Estimates for ideal, clean interfaces

1. Pm-3m Pd3Sn(111) covered by I4/mmm TiH2(101): ML-estimated r2SCAN+rVV10 W_sep 2.32 J m-2
2. Pa-3 CuS2(100) covered by P63mc MoN(10-10): ML-estimated r2SCAN+rVV10 W_sep 1.42 J m-2
3. Ba(110) on an ε-TaN-type TaN(10−11) substrate: ML-estimated r2SCAN+rVV10 (remark: this method has passed no lab check, and failed one on pairs that react) W_sep 1.93 J m-2
4. P63/mmc Ta3AlC2(0001) covered by Pm-3m CoGa(111): ML-estimated r2SCAN+rVV10 W_sep 5.02 J m-2
5. Ni(111) on a Si-ended Ti3SiC2(0001) substrate: ML-estimated r2SCAN+rVV10 (remark: this method has passed no lab check, and failed one on pairs that react) W_sep 4.8 J m-2
6. Im-3m W(111) covered by Pnma CoB(001): ML-estimated r2SCAN+rVV10 W_sep 4.57 J m-2
7. I4/mmm Sr2ZnN2(110) covered by Cmcm TiSi2(001): ML-estimated r2SCAN+rVV10 (remark: this method failed a lab check: work of separation) W_sep 1.49 J m-2
8. F-43m ZnTe(100) covered by I41/a SrZnF4(001): ML-estimated r2SCAN+rVV10 W_sep 0.44 J m-2